Estimated by a model fitted to DFT

Calculations on an orthorhombic GeS(100)/monoclinic Ga2O3(100) junction with ML-estimated r2SCAN+rVV10 yield an interface separation energy of 0.45 J m-2.